Properties predicted by machine learning for real and hypothetical materials

ML-r2SCAN+rVV10 predicts that Pb (111) on a KBr (001) substrate (remark: this method failed a lab check) has a work of separation W_sep of 0.2 J m⁻².

ML-r2SCAN+rVV10 gives Pb (001) on a CaF2 (110) substrate (remark: this method failed a lab check) a work of separation W_sep of 0.3 J m⁻².

ML-r2SCAN+rVV10 gives Pb (111) on a Ca-terminated CaTiO3 (010) substrate (remark: this method failed a lab check) a work of separation W_sep of 0.5 J m⁻².

ML-r2SCAN+rVV10 predicts that CoAl(110) on VC(110) (rock salt structure) (remark: this method failed a lab check) has a work of separation W_sep of 4.3 J m⁻².